Machine-learning estimates for known or invented materials.

[ML-DFT (r2SCAN)] Gd2Ni2O5 (C2/c), for T = 300 K: four-phonon percentage of the total scattering rate of heat-carrying phonons = 9.4
[ML-DFT (r2SCAN)] Fe3BiO6 (R-3), for T = 300 K: four-phonon percentage of the total scattering rate of heat-carrying phonons = 7.4
[ML-DFT (r2SCAN)] CuAlS2 (P-4m2), at 300 K: four-phonon percentage of the total scattering rate of heat-carrying phonons = 15.9
[ML-DFT (r2SCAN)] CsSr2Hf6NO13 (C2/c), for T = 300 K: four-phonon percentage of the total scattering rate of heat-carrying phonons = 7.7
[ML-r²SCAN+rVV10] HfSnS4 (P2/m), for T = 300 K: four-phonon percentage of the total scattering rate of heat-carrying phonons = 9.9
[ML-r²SCAN+rVV10] KSrBi (P4/nmm), for T = 300 K: four-phonon percentage of the total scattering rate of heat-carrying phonons = 13.9
[ML-DFT (r2SCAN)] Si2H2S3 (P-421c), at 300 K: four-phonon percentage of the total scattering rate of heat-carrying phonons = 17.3
[ML-DFT (r2SCAN)] Ba3AlO4F (I4/mcm), for T = 300 K: four-phonon percentage of the total scattering rate of heat-carrying phonons = 20.5
[ML-DFT (r2SCAN)] GdNb3O9 (C2/m), for T = 300 K: four-phonon percentage of the total scattering rate of heat-carrying phonons = 9.2
[ML-DFT (r2SCAN)] MgAl2Ge2O8 (P-3), for T = 300 K: four-phonon percentage of the total scattering rate of heat-carrying phonons = 6.4
[ML-DFT (r2SCAN)] BeGa2SiAs4 (I-42m), at 300 K: four-phonon percentage of the total scattering rate of heat-carrying phonons = 7.7
[ML-DFT (r2SCAN)] BaMoO4 (I41/a), at 300 K: four-phonon percentage of the total scattering rate of heat-carrying phonons = 10.0